# Predictions of a model fitted to DFT for real and hypothetical materials (not simulated directly)

Mg₃Gd₆O₁₁ (space group P3̄m1) was studied in ML-DFT-r2SCAN (remark: without LO-TO splitting), where its top zone-centre optical mode equals 608 cm⁻¹.